Surrogate-model predictions

According to ML-predicted HSE06, the complex formed by substitutional tellurium and substitutional silver in Si has a complex binding energy (n-type limit, EF = Ec, positive = bound) of 2.13 eV.

According to estimated HSE06, the complex formed by the potassium interstitial and substitutional scandium on the aluminum site in AlN has a complex binding energy (Sc_Al⁰ + Kᵢ⁺ -> (Sc_Al-Kᵢ)⁺, positive = bound) of 0.18 eV.

According to ML-HSE06, the complex formed by substitutional tin on the hafnium site and substitutional indium on the hafnium site in ferroelectric orthorhombic HfO₂ has a complex binding energy (In_Hf⁺ + Sn_Hf⁰ -> (In_Hf-Sn_Hf)⁺, positive = bound) of 0.14 eV.

According to ML-HSE06, the complex formed by the cobalt interstitial and the chlorine interstitial in GaAs has a complex binding energy (Clᵢ⁺ + Coᵢ⁺ -> (Clᵢ-Coᵢ)²⁺, positive = bound) of 0.04 eV.

At the ML-predicted HSE06 level, Ga migration by the interstitial mechanism in Si3N4 [P63/m] (β-phase, charge 0) shows a migration barrier of 0.29 eV.

According to surrogate r2SCAN, hafnium interstitial migration in diamond-cubic C (q = +4) has a migration barrier of 2.61 eV.

At the estimated HSE06 level, the complex formed by the nitrogen interstitial and substitutional yttrium on the zinc site in ZnO shows a complex binding energy (p-type limit, EF = Ev, positive = bound) of -0.84 eV.

According to ML-estimated HSE06, the complex formed by the nickel interstitial and the beryllium interstitial in GaN (remark: shallow levels aren't counted) has a transition level (0/2+) above Ev of 3 eV.

According to ML-r2SCAN, sodium interstitial migration in rhombohedral LiTaO₃ (q = +1) has a migration barrier of 1.32 eV.

According to ML-HSE06, the complex formed by substitutional platinum on the carbon site and substitutional arsenic on the silicon site in 4H-SiC (remark: shallow levels aren't counted) has a double donor level (+/2+) above Ev of 0.87 eV.

According to ML-predicted HSE06, the complex formed by substitutional zinc on the yttrium site and substitutional tellurium on the oxygen site in cubic Y₂O₃ (remark: shallow levels aren't counted) has a transition level (3+/5+) above Ev of 0.18 eV.

At the estimated r2SCAN level, boron interstitial migration in tetragonal ZrO₂ (q = -1) shows a migration barrier of 1.58 eV.